These calculated values have been blurred a little, so none is exact

| Crystal | Space group | System | Theory | Remark | Result |
|---|---|---|---|---|---|
| diamond cubic Si | Fd-3m | C occupying one Si site next to one Cr atom in an interstitial position | approximate HSE06 | - | equilibrium binding energy at the valence band's top -0.42 eV |
| α-quartz SiO2 | - | Ge on the Si sublattice paired with the O interstitial at nearest-neighbour distance | approximate HSE06 | - | binding energy (Fermi level at the valence band's top) 0.88 eV |
| monoclinic ZrO2 | P21/c | F on O's site next to a vacancy of O | approximate HSE06 | - | energy released by the reaction F_O(+1) + v_O(-1) → F_O–v_O(0) 0.05 eV |
| 4H-SiC | - | substitutional Mg on the Si site with F at an interstitial site as its nearest neighbour | approximate HSE06 | - | location of ε(0/-1) above the valence band edge 1.34 eV |
| monoclinic HfO2 | - | nearest-neighbour pair of a single La atom replacing Hf and F at a site normally held by O | approximate HSE06 | - | energy of the 0/-2 transition above the valence band top 5.09 eV |
| β-Ga2O3 | C2/m | Ti atom occupying a Ga site paired with interstitial O | approximate HSE06 | - | binding energy of the pair in charge state +2 -0.61 eV |
| α-Al2O3 | - | vacant Al site beside Hf in place of one Al atom | approximate HSE06 | the host may rearrange around v_Al(+1); v_Al can rearrange into a lower defect | binding energy (positive if they attract) (Hf_Al(+1) + v_Al(+1) → Hf_Al–v_Al(+2)) 0.73 eV |
| GaN | P63mc | Ta on interstitial sites with charge +2, wurtzite, unpaired electrons: 1 | approximate r2SCAN | - | energy barrier for diffusion (excluding formation) (within the (0 0 1) plane) 0.9 eV |
| zinc-blende InP | - | Mg on In's site next to a vacancy of In | approximate HSE06 | Mg_In–v_In(0) can rearrange into a lower defect; the host may rearrange around Mg_In–v_In(0); Mg_In–v_In can rearrange into a lower defect; v_In(0) can rearrange into a lower defect; the host may rearrange around v_In(0); v_In can rearrange into a lower defect | energy gain upon Mg_In(-1) + v_In(0) + h⁺ → Mg_In–v_In(0) 2.02 eV |
| wurtzite AlN | - | V_N defect in the first coordination shell of substitutional Be on the Al site | approximate HSE06 | - | fixed-charge binding energy (q = +2) 2.96 eV |
| HfZrO4 | Pc | Al-on-Zr substitution with Si on the Hf sublattice as its nearest neighbour, an ordered alloy | approximate HSE06 | some electrons of Al_Zr–Si_Hf(-2) may be the host's own | binding energy of the complex formed via Al_Zr(-1) + Si_Hf(-1) → Al_Zr–Si_Hf(-2) 0.47 eV |
| MgO | Fm-3m | Mg vacancy in the first coordination shell of Ga on the Mg sublattice | approximate HSE06 | - | energy released by the reaction Ga_Mg(-1) + v_Mg(-2) → Ga_Mg–v_Mg(-3) -0.34 eV |
| HfSiO4 | I41/amd | nearest-neighbour configuration of N on the O sublattice and Al substituting for Si | approximate HSE06 | - | stabilization energy of the pair in Al_Si(-1) + N_O(+4) → Al_Si–N_O(+3) 4 eV |
| hexagonal La2O3 | - | V_O-H_i complex | approximate HSE06 | the atom fills the vacancy | position of the +3/+1 level above the VBM 1.75 eV |